Calculated results with some random noise added

With approximate HSE06, we obtain for the C_O-Sr_Hf pair in monoclinic HfO2 a binding energy for C_O(0) + Sr_Hf(-2) → C_O–Sr_Hf(-2) of 0.6 eV.